Estimated by a model fitted to DFT

According to estimated r2SCAN+rVV10, PtGe(001) on top of Cr5B3(101) has an interfacial work of separation of 3.7 J m⁻².